Predictions of a model fitted to DFT for materials that may not exist (not simulated directly):

ML-r²SCAN+rVV10 run on MgCdBe₂Se₄ [#121], for T = 300 K finished: isochoric heat capacity = 1.68 MJ/(m³ K)
ML-r²SCAN+U run on Zr₂FeCo₈RuO₁₆ [#146], for T = 300 K finished: isochoric heat capacity = 3.05 MJ/(m³ K)
ML-r²SCAN run on RuSiO₄ [#8], for T = 300 K finished: isochoric heat capacity = 2.51 MJ/(m³ K)
ML-r²SCAN run on Al₅As₄P [#119], for T = 300 K finished: isochoric heat capacity = 1.59 MJ/(m³ K)
ML-r²SCAN run on NaClO₄ (sodium perchlorate) [#88], for T = 300 K finished: isochoric heat capacity = 2.34 MJ/(m³ K)
ML-r²SCAN+U run on Ca2VSbO6 [C2], at 300 K finished: isochoric heat capacity = 2.57 MJ/(m³ K)
ML-r²SCAN run on La₆Al₂Co₂Te₇S₇ [#1], for T = 300 K finished: isochoric heat capacity = 1.44 MJ/(m³ K)
ML-r²SCAN run on LaAu₃Al₄O₁₂ [#204], for T = 300 K finished: isochoric heat capacity = 2.95 MJ/(m³ K)